Surrogate-model predictions

estimated HSE06 predicts that Ba on Ge's site next to Sb on Ge's site in rutile GeO2 (P42/mnm) (remark: shallow levels aren't counted) has a transition level below conduction band (+1/0) of 2.66 eV. estimated HSE06 predicts that a Li–Ti defect pair (Li_i–Ti_Al) in AlAs (aluminium arsenide) (remark: shallow levels aren't counted) has a transition level below conduction band (+1/0) of 0.66 eV. estimated HSE06 gives a N–Lu defect pair (N_i–Lu_Hf) in monoclinic hafnium dioxide (No. 14) (remark: shallow levels aren't counted) a transition level below conduction band (+1/0) of 3.45 eV. ML-predicted HSE06 gives S on Si's site next to interstitial F in 4H-SiC (P63mc) (remark: shallow levels aren't counted) a transition level below conduction band (+1/0) of 0.79 eV. ML-HSE06 gives Cu on Si's site next to a vacancy of Si in zinc-blende SiGe (F-43m) (an ordered alloy) (remark: shallow levels aren't counted) a transition level below conduction band (0/-1) of 0.77 eV. ML-HSE06 predicts that a vacancy–Mn defect pair (V_O–Mn_Al) in theta-aluminium oxide (remark: shallow levels aren't counted) has a transition level below conduction band (0/-1) of 2.59 eV. ML-HSE06 predicts that a S–Li defect pair (S_O–Li_In) in bixbyite indium sesquioxide (remark: shallow levels aren't counted) has a transition level below conduction band (+5/+4) of 1.79 eV. ML-predicted HSE06 predicts that a C–Ti defect pair (C_i–Ti_Zr) in ordered Hf0.5Zr0.5O2 (No. 7) (atomically ordered alloy) (remark: shallow levels aren't counted) has a transition level below conduction band (0/-2) of 1.84 eV. estimated HSE06 predicts that a Te–Sb defect pair (Te_O–Sb_Mg) in MgO (magnesia) (remark: shallow levels aren't counted) has a transition level below conduction band (+2/+1) of 3.58 eV. ML-HSE06 gives a Fe–Ba defect pair (Fe_i–Ba_Zn) in InGaZnO4 (indium gallium zinc oxide) (No. 10) (atomically ordered alloy) (remark: shallow levels aren't counted) a transition level below conduction band (+3/+2) of 2.21 eV. ML-HSE06 gives In on Ga's site next to Ti on Ga's site in zinc-blende GaP (F-43m) (remark: shallow levels aren't counted) a transition level below conduction band (0/-1) of 0.31 eV. ML-estimated HSE06 predicts that a P–Mg defect pair (P_Sn–Mg_Sn) in rutile stannic oxide (remark: shallow levels aren't counted) has a transition level below conduction band (+1/0) of 2.04 eV. surrogate HSE06 predicts that a C–As defect pair (C_i–As_W) in 2H-tungsten disulphide (remark: shallow levels aren't counted) has a transition level below conduction band (+1/0) of 0.42 eV. ML-estimated HSE06 predicts that Ag on Si's site next to interstitial Li in diamond cubic Si (Fd-3m) (remark: shallow levels aren't counted) has a transition level below conduction band (0/-1) of 0.37 eV. surrogate HSE06 predicts that a vacancy–As defect pair (V_N–As_N) in AlN (aluminium nitride) (remark: shallow levels aren't counted) has a transition level below conduction band (-1/-2) of 0.23 eV. ML-HSE06 gives a Hf–B defect pair (Hf_Ga–B_Ga) in β-gallia (No. 12) (remark: shallow levels aren't counted) a transition level below conduction band (+2/+1) of 3.9 eV. ML-estimated HSE06 predicts that Te on O's site next to Zr on Si's site in alpha-quartz SiO2 (P3221) (remark: shallow levels aren't counted) has a transition level below conduction band (-1/-2) of 0.4 eV. ML-predicted HSE06 gives a Si–F defect pair (Si_C–F_C) in C (carbon) (No. 227) (remark: shallow levels aren't counted) a transition level below conduction band (0/-1) of 2.12 eV. ML-estimated HSE06 gives Ga on Zn's site next to interstitial C in wurtzite ZnO (P63mc) (remark: shallow levels aren't counted) a transition level below conduction band (+3/+2) of 2 eV. surrogate HSE06 gives a Ta–Na defect pair (Ta_Cu–Na_Cu) in Cu2O (dicopper oxide) (No. 224) (remark: shallow levels aren't counted) a transition level below conduction band (+1/0) of 0.34 eV. ML-HSE06 predicts that a Nb–Ag defect pair (Nb_Ti–Ag_Ti) in anatase titania (No. 141) (remark: shallow levels aren't counted) has a transition level below conduction band (+2/+1) of 2.98 eV. estimated HSE06 predicts that As on B's site next to interstitial Cu in BN (F-43m) (remark: shallow levels aren't counted) has a transition level below conduction band (+1/0) of 1.31 eV. surrogate HSE06 gives an Y–Ni defect pair (Y_Zr–Ni_Zr) in monoclinic zirconium oxide (remark: shallow levels aren't counted) a transition level below conduction band (-1/-2) of 3.36 eV. estimated HSE06 gives a Te–P defect pair (Te_O–P_La) in A-type lanthanum(III) oxide (remark: shallow levels aren't counted) a transition level below conduction band (-3/-4) of 0.09 eV.